Estimated by a model fitted to DFT

According to estimated r2SCAN+rVV10, Ni₅Ge₃(100)/Nb(110) has a work of separation of 4.09 J/m².

At the estimated r2SCAN+rVV10 level, YSe(100)/Sc₅Si₃(0001) shows a work of separation of 1.51 J/m².

At the estimated r2SCAN+rVV10 level, the Ir(111)/Ta-terminated TaN(101̄2) (tungsten carbide type) interface (remark: this method has passed no lab check, and failed one on pairs that react) shows a work of separation of 5.48 J/m².

According to estimated r2SCAN+rVV10, AuSn(101̄1)/cubic ZnS(110) (remark: this method failed a lab check: work of separation) has a work of separation of 0.64 J/m².

According to estimated r2SCAN+rVV10, the Os(0001)/scheelite-structured CaMoO₄(112) interface (remark: this method failed a lab check: a work of adhesion's change between two substrates) has a work of separation of 0.96 J/m².

According to estimated r2SCAN+rVV10, TaSe₃(001)/BeS(110) (remark: this method failed a lab check: work of separation) has a work of separation of 0.33 J/m².

At the estimated r2SCAN+rVV10 level, YAlO₃(001)/ZrSe₃(001) shows a work of separation of 0.44 J/m².

According to estimated r2SCAN+rVV10, Cu(110)/LiOH(001) (remark: this method failed a lab check: work of separation) has a work of separation of 0.54 J/m².

At the estimated r2SCAN+rVV10 level, Zn₂SnO₄(010) [spinel (110)]/cubic CsPbBr₃(110) shows a work of separation of 0.88 J/m².

At the estimated r2SCAN+rVV10 level, Pd₃B(001)/Ba₃SnO(100) shows a work of separation of 2.14 J/m².

At the estimated r2SCAN+rVV10 level, Pnnm CrB4(100) on P42/n Zr3Si(110) shows a work of separation of 5.61 J/m².

According to estimated r2SCAN+rVV10, Im-3m K(100) on Cmcm LaRh(001) has a work of separation of 0.61 J/m².